Task: estimate the ML-HSE06 with spin-orbit coupling where it matters, over all directions result for tetragonal Li2GeVO5 (P4/nmm) (carriers: electrons).
Answer: average electron effective mass 5.0 m₀

Task: estimate the ML-r²SCAN+rVV10 with HSE06 band edges result for monolayer ZrNCl on RhTe2 (remark: this method failed a lab check).
Answer: φBn 0.50 eV

Q: What does ML-DFT (PBEsol) give for monoclinic ThZrSb (P2_1/m)?
A: The bulk modulus B0 is 94 GPa.

Task: estimate the ML-DFT (r2SCAN) result for triclinic Rb3AgO3 (P-1).
Answer: bulk modulus B0 31.9 GPa

Q: What does ML-DFT (r2SCAN) give for triclinic Y10GeAs2Se9 (P1)?
A: The bulk modulus B0 is 72 GPa.

Task: estimate the ML-r²SCAN+rVV10 result for ML MoS2/ZrTe2.
Answer: rigid work of separation 0.26 J/m²

Q: What does ML-DFT (r2SCAN) give for monoclinic BiTa7V7TcO40 (Cm)?
A: The hole effective mass mh* is 5.9 m₀.

Task: estimate the ML-r²SCAN+rVV10 result for a film of CoPt (100) [P4/mmm] on Cu2O (110) [Pn-3m], lattice match 2 (remark: this method failed a lab check).
Answer: ideal work of separation (W_sep) 2.62 J/m²

Task: estimate the ML-DFT (r2SCAN) result for Sr2Pt3HfZn4 (P-4m2).
Answer: modulus of rigidity 23.7 GPa

Task: estimate the ML-r²SCAN+rVV10 result for an isolated Si impurity in rhombohedral elemental bismuth (Bi) (R-3m).
Answer: enthalpy of solution from the pure element 1.23 eV

Q: What does ML-BEEF-vdW, on RPBE's structures give for tetragonal LaZn2Al6 (101) (P4/mmm)?
A: The ΔE_ads of O* (DFT, BEEF-vdW) is -1.80 eV.

Q: What does ML-hybrid DFT (HSE06) give for triclinic SnGe3H2O4 (P-1)?
A: The estimated E_gap is 2.50 eV.

Q: What does ML-r²SCAN+rVV10 give for trigonal Rb2LiIrCl6 (P-3m1)?
A: The estimated E_gap is 2.28 eV.

Task: estimate the ML-optB86b-vdW result for GeP (C2/m).
Answer: estimated E_gap 0.38 eV

Task: estimate the ML-DFT (r2SCAN) result for rhombohedral Be3Si2Bi6O16 (R-3) (evaluated at temperature T = 300 K).
Answer: lattice thermal conductivity without isotope scattering 1.26 W/mK

Task: estimate the ML-r²SCAN+rVV10 result for hexagonal FeIn2SiSe6 (P6_3/mcm).
Answer: average electron effective mass 2.16 m₀